Output of a DFT surrogate for known or invented materials (not calculations).

- amorphous Ge48Te28Se24: ML-r2SCAN+rVV10 (remark: a learned potential made the glass) ΔE<sub>f</sub> -0.02 eV atom⁻¹
- monolayer GaTe on Sb(01-12): ML-r2SCAN+rVV10 unrelaxed interfacial cleavage energy 0.29 J m⁻²
- Hf5TaV3C4 (P-6m2): ML-r2SCAN meta-GGA unscreened plasma frequency ω<sub>p</sub> from the r²SCAN functional 2.52 eV
- Al<sub>2</sub>Rh<sub>8</sub>La (P-1): ML-r2SCAN meta-GGA modulus of rigidity (G) 67 GPa
- GaTi–a-ZrO<sub>2</sub> interface, with 7 interfacial O atoms per nm²: ML-r2SCAN meta-GGA (remark: a learned potential made the glass; this method failed a lab check) effective work function of the metal on the dielectric 3.99 eV
- ordered BeTe<sub>0.25</sub>S<sub>0.75</sub> (P2/m): ML-HSEsol (remark: without LO-TO splitting) highest Γ-point phonon frequency 680 cm⁻¹
- 48.3Ta<sub>2</sub>O<sub>5</sub>–24.1Nb<sub>2</sub>O<sub>5</sub>–27.6SrO glass (mol%): ML-r2SCAN with HSE06's shift (remark: a learned potential made the glass; this method failed a lab check) predicted Tauc optical gap 4.46 eV
- amorphous Ge22Sb9As69: ML-HSE06 hybrid DFT (remark: a learned potential made the glass) predicted electronic gap not counting tail states 1.57 eV
- SnMg<sub>2</sub>O<sub>4</sub> (Fd-3m): ML-HSE06 hybrid DFT predicted E<sub>g</sub> 3.85 eV
- TaLi<sub>3</sub>O<sub>4</sub> (C2/c), tantalum-on-lithium antisite, Δμ at the growth limit of lowest defect ΔH<sub>f</sub>: ML-r2SCAN with HSE06 band edges (remark: further charges may be stable) defect formation energy with E<sub>F</sub> halfway between the VBM and CBM -1.63 eV
- film of a-Ti<sub>0.6</sub>Al<sub>0.4</sub>O<sub>1.1</sub>N<sub>0.47</sub> on GaN: ML-r2SCAN with hybrid band edges (remark: a learned potential made the glass; this method failed a lab check) barrier height for electrons going from the semiconductor to the insulator 0.53 eV
- Cu<sub>3</sub>Si<sub>6</sub>AgSn<sub>4</sub>P<sub>12</sub> (P1): ML-GW (G0W0 from r2SCAN) predicted E<sub>g</sub> 0.71 eV
- 6H SiC(10-10) on top of CdZnTe<sub>2</sub>(100) (P-4m2) [zincblende (110)]: ML-r2SCAN+rVV10 with HSE06 band edges barrier height for holes going from the film to the substrate -0.83 eV
- MoU<sub>4</sub>Li<sub>4</sub>K<sub>3</sub>O<sub>17</sub> (P2<sub>1</sub>3): ML-r2SCAN+U average electron effective mass 26.5 m_0
- amorphous GaScO3 on monolayer WS2: ML-r2SCAN with hybrid band edges (remark: a learned potential made the glass; this method failed a lab check) barrier height for electrons going from the semiconductor to the insulator 1.27 eV
- InMg<sub>2</sub>SbO<sub>6</sub> (R3), at a temperature of 300 K: ML-r2SCAN meta-GGA isotope-pure lattice thermal conductivity (LTC) 11.8 W/(m K)
- Sc<sub>3</sub>YSe<sub>6</sub> (P2<sub>1</sub>/m), antimony incorporated on the selenium sublattice: ML-r2SCAN with HSE06 band edges (remark: further charges may be stable) (0/1+) donor level above the valence band 0.36 eV
- junction between BiGaO<sub>3</sub> and SrZrO<sub>3</sub>, pseudomorphic on AgNbO<sub>3</sub>(001): an ML model of a dielectric-dependent hybrid+SOC (remark: this method failed a lab check) barrier height for electrons going from the first layer to the second layer 1.42 eV
- TlTa<sub>4</sub>Na<sub>3</sub>Se<sub>12</sub> (C2): ML-r2SCAN+rVV10 formation energy -0.96 eV atom⁻¹
- Ti<sub>4</sub>Ag<sub>2</sub>O<sub>9</sub> (C2/m), ruthenium incorporated on the titanium sublattice: ML-r2SCAN with HSE06 band edges (remark: further charges may be stable) (0/1+) donor level above the valence band 1.13 eV
- YPt<sub>2</sub>(110) (Fd-3m) on SrO(100) (Fm-3m): ML-r2SCAN+rVV10 (remark: this method failed a lab check) ideal work of separation (W<sub>sep</sub>) 1.36 J m⁻²
- FePt(001) (P4/mmm) on ZnSnSb<sub>2</sub>(110) (I-42d): ML-r2SCAN+rVV10 (remark: this method failed a lab check) ideal work of separation (W<sub>sep</sub>) 2.42 J m⁻²
- TaLaO<sub>4</sub> (P2<sub>1</sub>/c), interstitial hydrogen: an ML model of the study of a defect (r2SCAN, against HSE06's band edges) (remark: further charges may be stable) E<sub>form</sub> (mid-gap Fermi level, growth conditions favoring the defect) 0.13 eV
- MgBaTe<sub>2</sub>O<sub>7</sub> (Ama2), nitrogen incorporated on the oxygen sublattice: ML-r2SCAN with HSE06 band edges (remark: further charges may be stable) (1-/0) acceptor level above the valence band 2.11 eV